Surrogate-model predictions

According to surrogate HSE06, a complex of a fluorine atom occupying an arsenic site and a Mn_i interstitial in In0.5Ga0.5As, with In and Ga in alternate (001) planes (the real alloy is mostly random) (remark: shallow levels aren't counted) has a CBM-referenced depth of ε(+2/+1) of 0.41 eV.

According to ML-estimated r2SCAN, Cr on interstitial sites, q = 0 in C (diamond-cubic) has a migration enthalpy of 2.31 eV.

According to ML-predicted HSE06, a complex of the P-on-N substitution and the Mn_Ga substitutional defect at nearest-neighbour separation in wurtzite GaN (space group P63mc) (remark: shallow levels aren't counted) has a position of the +1/0 level above the VBM of 1.03 eV.

According to ML-estimated HSE06, Se on S's site next to interstitial Cl in bulk 2H-WS2 has a binding energy (positive if they attract) (Se_S(0) + Cl_i(-1) → Se_S–Cl_i(-1)) of 0.09 eV.